Q: What does ML-DFT-HSE06 give for Br2Co6CuH6IO (space group P2_1/c)?
A: The predicted VBM–CBM gap is 2.20 eV.

Task: estimate the ML-r2SCAN+rVV10 result for the mercury zinc sulfide Hg2ZnS3 (space group Cc).
Answer: shear modulus G 18.8 GPa

Q: What does ML-HSE06 + SOC give for InP/GaAs0.3125P0.6875 on In0.375Ga0.625As(001) (remark: this method failed a lab check)?
A: The conduction band discontinuity ΔE_c (positive if higher in the second layer) is 0.16 eV.

Task: estimate the ML-rev-vdW-DF2 result for RbCO2F (space group P21/m).
Answer: formation enthalpy -1.90 eV/atom

Q: What does ML-r2SCAN+rVV10 give for AtBrN2Sr4 (space group R-3m)?
A: The m_e* is 0.47 m_0.

Q: What does ML-r2SCAN+rVV10 give for the cesium gold iodide CsAuI6 (space group P-1)?
A: The m_e* is 0.78 m_0.

Task: estimate the ML-r2SCAN+rVV10 result for As2Bi3O12Sb (space group I4_1/acd).
Answer: predicted VBM–CBM gap 3.16 eV

Q: What does ML-r2SCAN+rVV10 with HSE06 band edges give for cubic SrN2O6(110) with a cubic NaCl(110) overlayer?
A: The valence band discontinuity ΔE_v (positive if higher in the film) is 1.25 eV.